Machine-learning estimates for known or invented materials.

[ML-DFT (r2SCAN)] a-SiO2/a-HfO2 (oxide layer: 75% Sr + 25% Sc) (remark: a learned potential made the glass; this method failed a lab check; the HfO2 is largely crystalline): threshold shift = -0.958 V
[ML-DFT (r2SCAN)] amorphous SiO2/HfO2 with an oxide layer of 75% Mo and 25% Pm (remark: a learned potential made the glass; this method failed a lab check; the HfO2 is largely crystalline): threshold shift = -0.324 V
[ML-DFT (r2SCAN)] a-SiO2/a-HfO2 (oxide layer: 75% Nb + 25% Ge) (remark: a learned potential made the glass; this method failed a lab check; the HfO2 is largely crystalline): threshold shift = -0.188 V
[ML-DFT (r2SCAN)] a-SiO2/a-HfO2 (oxide layer: 75% Pa + 25% Be) (remark: a learned potential made the glass; this method failed a lab check; the HfO2 is largely crystalline): threshold shift = -0.141 V
[ML-DFT (r2SCAN)] a-SiO2/a-HfO2 (oxide layer: 50% Ca + 50% Tb) (remark: a learned potential made the glass; this method failed a lab check; the HfO2 is largely crystalline): threshold shift = -0.675 V
[ML-DFT (r2SCAN)] a-SiO2/a-HfO2 (oxide layer: 75% Cs + 25% B) (remark: a learned potential made the glass; this method failed a lab check; the HfO2 is largely crystalline): threshold shift = -1.953 V
[ML-DFT (r2SCAN)] a-SiO2/a-HfO2 (oxide layer: 75% Mo + 25% Ge) (remark: a learned potential made the glass; this method failed a lab check; the HfO2 is largely crystalline): threshold shift = -0.200 V
[ML-DFT (r2SCAN)] a-SiO2/a-HfO2 (oxide layer: 75% Ta + 25% W) (remark: a learned potential made the glass; this method failed a lab check; the HfO2 is largely crystalline): threshold shift = -0.226 V